Estimated by a model fitted to DFT

[ML-estimated r²SCAN+rVV10] YGe3(010)/AlSb(100) stack (remark: this method failed a lab check: work of separation): interface separation energy = 1.98 J m⁻²
[ML-estimated r²SCAN+rVV10] CrSb(10-10)/HfSi2(021) stack: interface separation energy = 1.98 J m⁻²
[ML-estimated r²SCAN+rVV10] RuSb2(010)/BaZnOS(010) stack: interface separation energy = 0.38 J m⁻²
[ML-estimated r²SCAN+rVV10] Fe3Al2Si4(010)/Mo3B2(110) stack: interface separation energy = 4.16 J m⁻²